Machine-learning estimates (not simulated directly)

Calculations on PdAg2Al3 (Cmmm) with ML-r2SCAN yield a plasma frequency of 6.58 eV.

With ML-r2SCAN, we obtain for Er2CrCo2Si4W (C2) a plasma frequency of 1.89 eV.

With ML-r2SCAN, we obtain for Co4Ni8Ir (C2/m) a plasma frequency of 4.87 eV.

With ML-r²SCAN, from the Fermi surface, we obtain for In5Te3 (I4/mcm) a mean plasma frequency of 2.87 eV.

With ML-r2SCAN, we obtain for SrPaMnGe2 (I-4m2) a plasma frequency of 1.44 eV.

Calculations on Sr3Ag2Zn (P4/mmm) with ML-r2SCAN yield a plasma frequency of 4.92 eV.

With ML-r2SCAN, we obtain for Fe2Cu5 (Fddd) a plasma frequency of 5.46 eV.

Calculations on Ti5Zn2Pt (Fmmm) with ML-r2SCAN yield a plasma frequency of 2.66 eV.